compound; symmetry; case; functional; remark; (0/-) defect level above the top of the valence band [eV]
ordered Ga₀.₂₅Al₁.₇₅O₃; R3̄; Mg substitutional on Ga; ML-HSE06; further charges may be stable; 0.68
RbSmC₂O₆; C2/c; O vacancy defect; ML-r²SCAN with HSE06 band edges; "further charges may be stable; 4f levels left out"; 5.56
GeTe₂; P2₁/c; Te-on-Ge antisite defect; ML-DD-RSH-CAM; further charges may be stable; 1.08
AsP₂S; Pbca; Br substitutional on S; ML-HSE06; further charges may be stable; 1.38
HgMg₂S₃; Fdd2; Li substitutional on Hg; ML-r²SCAN with HSE06 band edges; further charges may be stable; 0.68
GdRaSi₄N₇; P6₃mc; N vacancy defect; ML-HSE06; further charges may be stable; 3.56
ordered MgBr₀.₅Cl₁.₅; R3̄m; H in an interstitial position; ML-DD-RSH-CAM; further charges may be stable; 5.22
ordered Cd₀.₅Zn₀.₅Sb; Pca2₁; interstitial Cd; ML-HSE06; further charges may be stable; 0.60
BaP₈; P1̄; S substitutional on P; ML-DD-RSH-CAM; further charges may be stable; 0.95
Zn₃Se₂S; Cc; N substitutional on Se; ML-HSE06; further charges may be stable; 0.07
NiErSb; F4̄3m; O substitutional on Sb; ML-HSE06; "further charges may be stable; 4f levels left out"; 0.26
double perovskite PtZnLa₂O₆; -; F substitutional on O; ML-HSE06; further charges may be stable; 2.36
SnTiCa₂Si₂O₁₀; P1̄; Au substitutional on Ti; ML-r²SCAN with HSE06 band edges; further charges may be stable; 2.50
C18H6F6Ba2O4; P21/c; F vacancy; ML-HSE06; further charges may be stable; 3.75
Mo₂PrSbO₉; C2/c; Cr substitutional on Mo; ML-r²SCAN with HSE06 band edges; "further charges may be stable; 4f levels left out"; 2.95
GeBPO₅; P1̄; Ge-on-P antisite defect; ML-r²SCAN with HSE06 band edges; further charges may be stable; 1.63
La3Cu3Bi4; I-43d; B on Bi's site; ML-HSE06; further charges may be stable; 0.14
Si2Ag8GeTe7S3; Cc; Te vacancy; ML-HSE06; further charges may be stable; 0.86
Mg5Te4S; I-4; S vacancy; ML-r²SCAN with HSE06 band edges; further charges may be stable; 3.09
CdNa₆Cl₈; Fm3̄m; Ag substitutional on Cd; ML-r²SCAN with HSE06 band edges; further charges may be stable; 2.41
Ba₂InSi₂O₆F₃; Pbcn; F vacancy defect; ML-r²SCAN with HSE06 band edges; further charges may be stable; 4.91
ZnIn2GeN4; I-42m; N vacancy; ML-HSE06; further charges may be stable; 1.89
Ag2BeSnSe4; I-4; F on Se's site; ML-HSE06; further charges may be stable; 0.72
GaInAg₂Te₄; I4̄; W substitutional on Ga; ML-HSE06; further charges may be stable; 1.12
SiS₂; I4̄2d; Cl substitutional on S; ML-r²SCAN with HSE06 band edges; further charges may be stable; 3.10
ordered In₀.₇₅Al₀.₂₅Sb; P4̄3m; Mg substitutional on In; ML-HSE06; further charges may be stable; 0.03
ScVO4; I41/a; Fe on Sc's site; ML-r²SCAN with HSE06 band edges; further charges may be stable; 2.72
Mg₅B₃O₉F; Pnma; N substitutional on O; ML-DD-RSH-CAM; further charges may be stable; 4.69
RbAsS₃; P2₁; F substitutional on As; ML-r²SCAN+rVV10 with HSE06 band edges; further charges may be stable; 1.65
Al₂Ba₃P₄; C2/c; P vacancy defect; ML-HSE06; further charges may be stable; 1.69
Pb5Zr4TiO15; Cm; N on O's site; ML-r²SCAN with HSE06 band edges; further charges may be stable; 1.05
CaCuAs; P63/mmc; Li on Ca's site; ML-HSE06; further charges may be stable; 0.01